Estimates, from a fitted model

Columns: ML-estimated ionization energy [electron volts]; ML-estimated bulk modulus [GPa]; ML-estimated T_m [K]; ML-estimated formation enthalpy [eV/atom]
Sb₂Te₃Cl₁₆ is 7.2, 11.0, 433, -0.74
Zn1.15Sn0.85N2 is 5.5, 141, 1631, -0.16
SrCSN is 6.7, 32.8, 922, -1.0
SnH₅SrI₃N₂ is 5.6, 14.0, 663, -0.70
Ge₂SeO (Pnma) is 5.6, 31.8, 815, -0.73
ordered K₀.₅Na₀.₅I is 6.7, 13.8, 840, -1.6
CdNaP is 4.3, 46.3, 1144, -0.45
K3Bi2Cl9 is 7.4, 16.4, 775, -1.6
HfS₀.₆₄O₁.₃₆ is 7.3, 174, 2401, -3.3
H4AuO2S2N3 is 6.7, 14.4, 411, -0.12
Gd₂Te₃CBr₆Cl₂ is 6.4, 16.6, 652, -1.2
Ni₂Ba₂BF₁₁ is 8.0, 54, 1130, -3.2
Cu₁.₇₈Li₀.₂₂SnS₃ is 5.4, 63, 1045, -0.50
SnSrSb₂ is 4.3, 39.6, 999, -0.56
BiAg₃S₃ is 5.4, 32.2, 840, -0.21
Gd₂Li₃P₃ is 3.9, 58, 1847, -1.3
CoCSN is 6.2, 49.4, 876, 0.07
LiCsTe is 3.6, 16.9, 1044, -1.2
SnCl₄ (C2/c) is 8.8, 8.1, 294, -1.1
SnH₅CaI₃N₂ is 5.5, 13.8, 655, -0.67
SnZnDySbAs₂ is 4.8, 60, 1173, -0.58
Eu₂KCI₃N₂ (Fd-3m) is 4.2, 26.4, 981, -1.3
Mo₀.₉Ti₀.₁S₂ is 5.8, 56, 1485, -1.0
Li0.95Zn0.05Ge1.89Al0.11N3 is 6.4, 141, 1600, -0.55
Rb₂CsAs is 1.8, 15.4, 824, -0.45
CuCNO is 6.3, 16.5, 583, -0.30
Dy₃As₂Cl₁₅ is 8.0, 14.7, 565, -1.8
ZrSe₁.₅₇S₀.₄₃ is 6.4, 36.8, 1555, -1.6
GeH₅CN₂Cl₃ is 7.4, 11.1, 409, -0.50
Ge₃P₄ is 5.6, 52, 1049, -0.09
Cu₃AsS₃ (P2₁2₁2₁) is 5.2, 41.7, 900, -0.25
KCl₀.₉₇I₀.₀₃ is 8.0, 17.7, 1013, -2.3